Compound & Space group & Case & Method & Remark & Result \\
\hline
Pt3B2 & R-3c & - & ML-r²SCAN & - & interband ε2 at 1.5 eV 18.5 \\
Ca2RuO6 & C2/c & - & ML-HSE & - & birefringence Δn 0.184 \\
Pt3S5 & P1 & neutral S vacancy, S-rich & ML-r²SCAN & - & change in net magnetic moment 0.00 μ_B \\
TiSn2O4 & P42/mbc & chlorine-on-oxygen substitution (ClO), in the growth that favours it most & ML-r2SCAN with HSE06 band edges & further charges may be stable & defect formation energy ΔHD,q (q = -1, EF = EV) 3.88 eV \\
Si2SbTe & R-3m & - & ML-r2SCAN+rVV10 & - & interband ε2 at 1 eV 12.4 \\
Ta9CrSeP3 & P4mm & - & ML-r2SCAN+rVV10 & - & ħω_p (intraband, unscreened) 2.93 eV \\
rhombohedral CaPtF6 (11-20) covered by hexagonal Mg (10-11), coincidence cell 2 & - & - & ML-r2SCAN+rVV10 & - & minimum interfacial distance 1.85 angstrom \\
AlMn4 & C2/m & - & ML-r²SCAN & - & heat of formation with spin-orbit effects included -0.10 eV/atom \\
Nd2SiN2O10 & P21 & - & ML-r²SCAN & - & h⁺ polaron binding energy 408 meV \\
SiH29C19SN5 & P-1 & - & ML-r2SCAN+rVV10 & - & κL,min 0.96 W/mK \\
AgGa3Mn2 & C2/m & - & ML-r²SCAN & - & ratio of absorption cross-section to particle volume for a small sphere suspended in water at wavelengths of 700 to 1350 nm 3.85 μm²/μm³ \\
YAgCr2O8 & C2/m & - & ML-r²SCAN & - & longitudinal sound velocity 4.52 km s⁻¹ \\
TeC4S3 & R-3m & - & ML-r2SCAN+rVV10 & - & ΘD 220 K \\
Si2Te2SeS & P21 & - & ML-r2SCAN and r2SCAN+rVV10 & - & maximum polar LO phonon wavenumber 536 cm-1 \\
V3RuRh2 & P4/mmm & - & ML-r²SCAN & - & rms Fermi velocity ⟨v_F²⟩^(1/2) 3.59 ×10⁵ m/s \\
Ni2Al6O11 & P1 & - & ML-r2SCAN+U & - & magnetic moment per atom 0.001 Bohr magnetons per atom \\
Ca2Cu2HgPd2 & C2 & - & ML-r²SCAN & - & optical dielectric constant (real part, 633 nm) -7.0 \\
YCuCe4S8 & R3m & - & ML-r²SCAN & - & maximum g33 over all directions 26 mV m/N \\
NbMn2SN & P4/mmm & - & ML-r²SCAN & - & R(550 nm) 52.7 % \\
Mn3Nb7Al2Co3Pd18Ru3 & P4mm & - & ML-r²SCAN & - & luminous transmittance of a 10 nm thick film 15.8 % \\
CeGdO2Br2 & P1 & - & ML-r2SCAN+rVV10 shifted to the HSE06 gap & - & predicted absorption edge offset above Eg 0.187 eV \\
AgMg4O4F & P4/n & - & ML-r2SCAN+rVV10 & - & elastic constant C44 43.3 GPa \\
Pd2UO2(PO4)2 & C2/m & - & ML-r²SCAN & - & separation of the two highest valence bands in the VBM spin channel 0.044 eV \\
Ti2N2O & P63/mmc & - & ML-r2SCAN shifted to the HSE06 gap & - & predicted absorption edge offset above Eg 0.821 eV \\